Machine-learning estimates, not calculations

With surrogate r²SCAN+rVV10, we obtain for CsCl-type SmRh(110) grown on hexagonal NbAu2(10-10) a work of separation per unit area of 3.6 J/m².

Calculations on marcasite-type CuSe2(010) grown on HfO2(011) [Pbca] with surrogate r²SCAN+rVV10 (remark: this method failed a lab check: work of separation) yield a work of separation per unit area of 0.6 J/m².

Calculations on monoclinic NbTe2(10-1) grown on trigonal SiO2(10-10) with surrogate r²SCAN+rVV10 (remark: this method failed a lab check: work of separation) yield a work of separation per unit area of 1 J/m².

Calculations on α-Ti3SiC2(0001) grown on hexagonal YB2(10-11) with surrogate r²SCAN+rVV10 yield a work of separation per unit area of 3.2 J/m².

With surrogate r²SCAN+rVV10, we obtain for Fm-3m CaTe(100) on P4/nmm LaCuOS(001) a work of separation per unit area of 0.9 J/m².

Calculations on cubic GaP(110) grown on rhombohedral KErS2(0001) with surrogate r²SCAN+rVV10 yield a work of separation per unit area of 0.3 J/m².

Calculations on bcc Cr(100) grown on C15 NdMg2(110) with surrogate r²SCAN+rVV10 yield a work of separation per unit area of 2.4 J/m².

Calculations on I41/a SrMoO4(112) on R-3m KLaO2(10-14) with surrogate r²SCAN+rVV10 yield a work of separation per unit area of 0.8 J/m².

With surrogate r²SCAN+rVV10, we obtain for hexagonal AuSn(10-10) grown on rutile IrO2(101) a work of separation per unit area of 1.8 J/m².

Calculations on cubic ScSe(100) grown on rhombohedral NaRhO2(10-14) with surrogate r²SCAN+rVV10 (remark: this method failed a lab check: work of separation) yield a work of separation per unit area of 2.2 J/m².

Calculations on cubic Pd3Sn(100) grown on tetragonal Ca4Sb2O(001) with surrogate r²SCAN+rVV10 (remark: this method failed a lab check: work of separation) yield a work of separation per unit area of 2 J/m².

Calculations on Pm-3n V3Ge(111) on P63/mmc Hf2S(10-10) with surrogate r²SCAN+rVV10 yield a work of separation per unit area of 3.2 J/m².

Calculations on tetragonal Ba3TiS5(001) grown on tetragonal GeO2(100) with surrogate r²SCAN+rVV10 yield a work of separation per unit area of 0.9 J/m².

Calculations on cubic HoTe(100) grown on kesterite Cu2ZnGeTe4(100) with surrogate r²SCAN+rVV10 (remark: this method failed a lab check: work of separation) yield a work of separation per unit area of 0.8 J/m².

With surrogate r²SCAN+rVV10, we obtain for orthorhombic Ru2Si(010) grown on orthorhombic Mo2C(010) a work of separation per unit area of 4.5 J/m².

Calculations on orthorhombic FeAl3Si2(001) grown on tetragonal InGaAs2(100) [zincblende (110)] with surrogate r²SCAN+rVV10 (remark: this method failed a lab check: work of separation) yield a work of separation per unit area of 1.7 J/m².

With surrogate r²SCAN+rVV10, we obtain for I4/mmm VNi3(001) on I41/a SrMoO4(001) (remark: this method failed a lab check: work of separation) a work of separation per unit area of 1.8 J/m².

Calculations on hexagonal LiPd(0001) grown on rhombohedral AlF3(10-11) with surrogate r²SCAN+rVV10 (remark: this method failed a lab check: work of separation) yield a work of separation per unit area of 2 J/m².

Calculations on rutile RuO2(100) grown on fcc Cu(100) with surrogate r²SCAN+rVV10 yield a work of separation per unit area of 2 J/m².

Calculations on cubic VN(100) grown on tetragonal HfH2(101) with surrogate r²SCAN+rVV10 yield a work of separation per unit area of 2.5 J/m².

Calculations on Imm2 Cu2SnTe3(010) on Pnma GeS(100) with surrogate r²SCAN+rVV10 (remark: this method failed a lab check: work of separation) yield a work of separation per unit area of 0.3 J/m².

Calculations on rhombohedral Bi(0001) grown on monoclinic HgCdO2(11-1) with surrogate r²SCAN+rVV10 (remark: this method failed a lab check: work of separation) yield a work of separation per unit area of 0.6 J/m².

Calculations on Cmcm Ta3N5(001) on F-43m ScNiBi(110) with surrogate r²SCAN+rVV10 yield a work of separation per unit area of 1.9 J/m².

With surrogate r²SCAN+rVV10, we obtain for cubic RuS2(100) grown on cubic SrO(100) a work of separation per unit area of 0.6 J/m².